| Formula | Space group | Method | Bulk modulus [GPa] |
|---|---|---|---|
| K2LuCr4InO16 | P-3m1 | ML-DFT-r2SCAN | 31.8 |
| CsAsSe2 | #14 | ML-r2SCAN+rVV10 | 15.5 |